Machine-learning estimates, not calculations

hexagonal Re(101̄1) grown on tetragonal Nb₂₁S₈(100)
functional: ML-estimated r²SCAN+rVV10
work of separation: 4.56 J/m²

hexagonal Zn(101̄0) grown on hexagonal LaBr₃(112̄0)
functional: ML-estimated r²SCAN+rVV10
remark: this method failed a lab check: work of separation
work of separation: 0.27 J/m²

tetragonal TiSb₂(110) grown on face-centered cubic Pd(111)
functional: ML-estimated r²SCAN+rVV10
work of separation: 3.41 J/m²

orthorhombic BiInO₃(010) grown on rhombohedral RbNdSe₂(101̄4)
functional: ML-estimated r²SCAN+rVV10
work of separation: 0.8 J/m²

P4/nmm BaHCl(001) on I41/a SrAu2O4(112)
functional: ML-estimated r²SCAN+rVV10
work of separation: 0.62 J/m²

tetragonal AlInP₂(100) [zincblende (110)] grown on m-LaVO₄(010)
functional: ML-estimated r²SCAN+rVV10
work of separation: 0.73 J/m²

hexagonal V₂AlC(0001) grown on orthorhombic LaAsTe(001)
functional: ML-estimated r²SCAN+rVV10
remark: this method failed a lab check: work of separation
work of separation: 2.44 J/m²

orthorhombic ScAlO₃(001) grown on orthorhombic GdAlO₃(001)
functional: ML-estimated r²SCAN+rVV10
work of separation: 3.93 J/m²

Fm-3m TaN(100) on Fm-3m YP(100)
functional: ML-estimated r²SCAN+rVV10
work of separation: 1.56 J/m²

Pnma Ru2Si(100) on F-43m AlP(110)
functional: ML-estimated r²SCAN+rVV10
remark: this method failed a lab check: work of separation
work of separation: 3.27 J/m²

cubic TiPtGe(110) grown on t-ZrO₂(100)
functional: ML-estimated r²SCAN+rVV10
work of separation: 1.97 J/m²

zircon-type YVO₄(100) grown on tetragonal ScVO₄(100)
functional: ML-estimated r²SCAN+rVV10
work of separation: 1.55 J/m²